Surrogate-model predictions

| crystal | space group | system | method | remark | result |
|---|---|---|---|---|---|
| 3C-SiC | - | substitutional Pd on the C site with N substituting for C as its nearest neighbour | ML-predicted HSE06 | - | reaction energy gain for N_C(+1) + Pd_C(0) → N_C–Pd_C(+1) 0.27 eV |
| zinc-blende InP | - | complex of Be in place of one In atom and Si replacing a P atom | estimated HSE06 | shallow levels aren't counted | ε(+1/0) above the valence band maximum 0.14 eV |
| Si-I | - | In_Si substitution beside silver substituting for silicon | ML-estimated HSE06 | shallow levels aren't counted | +1/0 thermodynamic level (from VBM) 0.17 eV |
| monoclinic HfO2 | P21/c | aluminum atom occupying a hafnium site paired with interstitial chromium | estimated HSE06 | - | binding energy with pair and constituents neutral 4.05 eV |
| baddeleyite (ZrO2) | - | complex of substitutional Ta on the Zr sublattice and W on the Zr site | surrogate HSE06 | - | reaction energy gain for Ta_Zr(+1) + W_Zr(0) → Ta_Zr–W_Zr(+1) 0.08 eV |
| Hf0.5Zr0.5O2 in hafnia's polar orthorhombic form, with Hf and Zr in alternate (001) planes | - | Ag_Hf-Te_O pair | surrogate HSE06 | shallow levels aren't counted | thermodynamic charge transition level (+5/+3) from the valence band 0.97 eV |
| germanium | - | 1NN complex of a single In atom replacing Ge with one C atom in an interstitial position | surrogate HSE06 | - | equilibrium binding energy at mid-gap 0.55 eV |
| beta-Ga2O3 | C2/m | C on O's site next to N on O's site | ML-estimated HSE06 | shallow levels aren't counted | E(+4/+3) − E_VBM 0.95 eV |
| wurtzite GaN | P63mc | complex of a vacancy on the Ga site and a N interstitial | ML-predicted HSE06 | shallow levels aren't counted | distance of the -1/-2 level below the conduction band 0.57 eV |
| quartz-type GeO2 | - | substitutional aluminum on the germanium sublattice next to an antimony atom occupying a germanium site | surrogate HSE06 | shallow levels aren't counted | energy of the 0/-1 transition above the valence band top 5.42 eV |
| hexagonal La2O3 | P-3m1 | nearest-neighbor pair of an extra, interstitial Ni atom and an extra, interstitial H atom | ML-HSE06 | - | binding energy (positive if they attract) (Fermi level at the conduction band's bottom) 0.1 eV |
| Al2O3 | R-3c | As migration by the interstitial mechanism, corundum, charge +1 | surrogate r2SCAN | - | migration barrier 2.16 eV |